Estimated by a model fitted to DFT

Calculations on a pair made of vanadium at an interstitial site and Ni at an interstitial site in cubic diamond (carbon) with ML-estimated HSE yield a binding energy (positive if they attract) (Ni_i(-1) + vanadium_i(0) → Ni_i–vanadium_i(-1)) of 2.68 eV. With ML-estimated HSE06, we obtain for a nearest-neighbor pair of a hydrogen atom at an interstitial site and potassium substituting for aluminum in α-Al2O3 (R-3c) a binding energy of the complex formed via K_Al(-2) + H_i(-1) → K_Al–H_i(-3) of -0.46 eV.